PdCoO2 on GaN(0001) | ML-r2SCAN meta-GGA | interface energy: -1.58 J/m²
Mg in Ni at 550 K | ML-r2SCAN meta-GGA | free energy of segregation to grain boundaries: -0.58 eV
film of PrPt2(110) on ScNiSb(110) | ML-r²SCAN+rVV10 (remark: this method failed a lab check) | work of separation: 2.65 J/m²
Pd in Fm-3m, isolated Fe impurity | ML-r2SCAN meta-GGA | heat of solution from its element: -0.81 eV
film of VH2(111) on BiOBr(001) | ML-r²SCAN+rVV10 (remark: this method failed a lab check) | work of separation: 0.30 J/m²
Pt(111) deposited on Si2N2O(110) | ML-r²SCAN+rVV10 with HSE06 band edges | electron barrier: 4.70 eV
Ga2CS in P-4m2, Ga vacancy, in the growth that favours it most | ML-r²SCAN with HSE06 band edges (remark: further charges may be stable) | formation energy with Fermi level in mid gap: 4.04 eV
Sc6Si5 in Ibam | ML-r2SCAN meta-GGA | formation energy: -0.77 eV per atom
CdCa3O4 in Pm-3m | ML-r2SCAN meta-GGA | static dielectric constant: 16.1
Ir2CoSe4 in P-3m1 | ML-r²SCAN+rVV10 | formation energy: -0.24 eV per atom
B60Fe33Co7 glass | ML-r2SCAN meta-GGA (remark: a learned potential made the glass; the modulus is about 15% above a fully relaxed glass's) | Young's modulus: 242 GPa
VIr on GaP(100) | ML-r²SCAN with HSE06 band edges (remark: this method failed a lab check) | electron barrier: 1.09 eV
PtSn11Cu12Co2Y6 in P4/nmm, (113) surface | ML-RPBE | adsorption energy of Cl by RPBE: -1.71 eV
FeZn2Al2 in I41/amd, neutral V_Zn, in the zinc-rich limit | ML-r2SCAN meta-GGA | formation energy: 0.86 eV
Al4GeSiTe2 in P3m1, (10-11) surface | ML-r²SCAN+rVV10 | ionization potential: 4.97 eV
NbN(100)/ML MoS2 junction | ML-r²SCAN+rVV10 | unrelaxed work of separation: 1.23 J/m²
In3RhMgCa in Pmma | ML-r2SCAN meta-GGA | predicted band gap: 0.00 eV
bilayer Ca2Al2Se5 | ML-r²SCAN+rVV10 (remark: this method failed a lab check) | work of separation: 0.238 J/m²
ScB2(0001)/BeP2(11-1) | ML-r²SCAN+rVV10 with HSE06 band edges (remark: this method failed a lab check) | electron barrier: 0.65 eV
Sn3Fe2Zn3ZrRb2 in Pna21 | ML-HSE06 hybrid DFT | predicted band gap: 0.00 eV
SnCsPO4 in P21/m | ML-r2SCAN meta-GGA | predicted band gap: 3.92 eV
amorphous Lu60Hf28Si12 oxynitride with 15% N | ML-r²SCAN+rVV10 (remark: a learned potential made the glass) | density: 8.76 g/cm³
La5O2NS4 in C2/m, C on O's site | ML-r²SCAN with HSE06 band edges (remark: further charges may be stable) | transition level above valence band (0/-1): 1.13 eV
junction between YInO3 and AgNbO3, strained to LaGaO3 (001) | an ML model of a dielectric-dependent hybrid+SOC (remark: this method failed a lab check) | electron barrier from the first layer into the second: -2.14 eV
AgBaP in P-6m2 | ML-r2SCAN meta-GGA | hole mass: 0.233 m_e
HfYO3 in Pnma, (021) surface, from the bulk band edges | ML-r2SCAN meta-GGA | ionization potential: 3.20 eV
BeMg2S3 in Fdd2, Mg_i migration, ion charge: 2, path: the easiest | ML-r²SCAN on a learned potential's paths | migration barrier: 0.61 eV
Ni2Zr6Ca2Ge2N3 in Cmmm | ML-r2SCAN meta-GGA | formation energy: -1.13 eV per atom
CaSr2Ba3Ge3 in P2/m | ML-r2SCAN meta-GGA | static dielectric constant: 35.1
Sn4Sr3 in Immm | ML-r2SCAN meta-GGA | formation energy: -0.66 eV per atom
Sr4O4Se3 in Pm, H_i | ML-r²SCAN with HSE06 band edges (remark: further charges may be stable) | transition level above valence band (0/-1): 2.29 eV
Ca3HfC4 in R-3m, neutral V_C, in the carbon-rich limit | ML-r2SCAN meta-GGA | formation energy: 0.44 eV